Machine-learning estimates, not calculations

When the Na–Ti complex (Na_Si–Ti_Hf) in zircon-type hafnium(IV) silicate is calculated with ML-predicted HSE06, the E_bind (positive if bound) for p-type limit, EF = Ev is 0.72 eV. We ran ML-predicted HSE06 on the P–vacancy complex (P_Al–V_O) in sapphire (aluminum(III) oxide) and found that its E_bind (positive if bound) for neutral defects is 1.51 eV. We ran ML-predicted HSE06 on Re on Zr's site next to interstitial Fe in HfZrO4 (space group Pc) (an ordered alloy) and found that its E_bind (positive if bound) for (Re_Zr-Fe_i)^{4+} from Re_Zr^{2+} + Fe_i^{2+} is -0.19 eV. When the La–Si complex (La_Y–Si_Y) in cubic yttrium sesquioxide (space group Ia-3, cubic) is calculated with surrogate HSE06, the E_bind (positive if bound) for (La_Y-Si_Y)^{2+} from La_Y^{0} + Si_Y^{2+} is 0.29 eV. We ran ML-estimated HSE06 on the Mn–Mn complex (Mn_i–Mn_i) in diamond cubic elemental silicon and found that its E_bind (positive if bound) for (Mn_i-Mn_i)^{+} from Mn_i^{0} + Mn_i^{+} is 1.04 eV. When the P–Te complex (P_C–Te_C) in cubic diamond (carbon) is calculated with surrogate HSE06, the E_bind (positive if bound) for (P_C-Te_C)^{2+} from P_C^{+} + Te_C^{+} is -2.17 eV. When the As–vacancy complex (As_Zr–V_Zr) in monoclinic zirconium(IV) oxide (space group P21/c, monoclinic) is calculated with surrogate HSE06, the E_bind (positive if bound) for (As_Zr-V_Zr)^{3-} from As_Zr^{+} + V_Zr^{4-} is 1.59 eV. We ran ML-HSE06 on the Ca–Na complex (Ca_Ga–Na_Ga) in monoclinic gallium sesquioxide and found that its E_bind (positive if bound) for n-type limit, EF = Ec is -0.78 eV.